1. cubic LiSc$_7$Zn$_8$ in Pm$\bar{3}$m, No. 221: ML-r²SCAN α$_V$/3 at 300 K 14 ppm/°C
2. Mo2InC in P63/mmc: ML-r2SCAN, quasi-harmonic to first order direction-averaged linear expansion coefficient α$_L$(300 K) computed with the r2SCAN functional 8 ppm/°C
3. NbCoPb in F-43m: ML-r2SCAN+rVV10 α$_V$/3 at 300 K 7 ppm/°C
4. triclinic Mn$_5$O$_9$ in P$\bar{1}$, No. 2: ML-r2SCAN, quasi-harmonic to first order direction-averaged linear expansion coefficient α$_L$(300 K) computed with the r2SCAN functional 6 ppm/°C